compound, symmetry, system, theory, vacuum work function [eV]
tetragonal PtThTe (001) surface, #129, -, ML-r²SCAN, 4.31
Sr2Pd3AsP2, Immm, (001) surface, ML-r²SCAN, 2.13